Estimated by a model fitted to DFT

Formula  Method  Remark  Work of separation W_sep [J m-2]
SrSn2As2 (0001) [R-3m] grown on InGaO3 (0001) [P63/mmc]  ML-estimated r2SCAN+rVV10  this method failed a lab check: work of separation  0.48
Fddd TiGe2(111) on I41/a CaWO4(101)  ML-estimated r2SCAN+rVV10  this method failed a lab check: work of separation  0.46
lanthanum (111)/thorium dioxide (110) (fluorite structure)  ML-estimated r2SCAN+rVV10  this method failed a lab check: a work of adhesion's change between two substrates  1.46
TiPtGe (110) [F-43m] grown on yttrium orthoaluminate (100) [Pnma]  ML-estimated r2SCAN+rVV10  -  1.93